Estimates, from a fitted model

# ML-estimated linear thermal expansion coefficient [10⁻⁶/K]; ML-estimated highest Γ-point phonon frequency [cm^-1]; ML-estimated bulk modulus [GPa]; ML-estimated volume per atom [Å^3]; ML-estimated ΔH_f [eV/atom]
P0.98As0.02 (Cmce): 8.3 489 27 19.61 -0.04
Zn0.6Cu1.4: 19.0 237 120 12.45 -0.08
lithium chlorate: 44.1 997 27 12.67 -0.78
Lu1.9Y0.1O3: 8.0 640 160 14.13 -3.90
Ag0.0196Cu1.9404S: 15.0 324 80 15.28 -0.27
Al0.88Y0.12Sb: 5.8 348 56 28.8 -0.34
Na7Ga3O8: 18.1 696 62 13.54 -1.98
Co0.16Pt0.84O2 (P4_2/mnm): 5.4 727 220 10.85 -0.65
GdAs13: 12.9 273 51 22.5 -0.22
LaAu4ClO8: 12.8 768 80 15.42 -0.89
LuBS3 (R-3c): 7.4 874 71 19.92 -1.37
Fe0.9903W0.0097: 11.5 306 160 11.83 0.03
MnN4: 20.5 2060 44 12.94 0.39
Hf2Er2O7: 8.4 796 180 12.87 -3.85
Al3F14Ta: 12.7 749 54 11.86 -3.68
dysprosium disulfide: 13.0 381 90 19.79 -1.96
La9Eu6Ru3O29: 8.7 683 140 14.18 -3.22
SrGa4Se7: 10.8 291 40 25.4 -1.04
Gd0.9Lu0.1Zn: 14.9 149 55 23.3 -0.39
Co2Bi2Te3O2: 16.1 460 52 21.1 -0.59
Ga2Si2O7: 4.1 1158 140 10.92 -2.73
cobalt dinitride: 8.2 1053 230 8.20 0.24
GaPO3: 14.8 1040 49 12.98 -2.22
Rb3KMo2N2O11: 33.3 1342 25 16.95 -1.64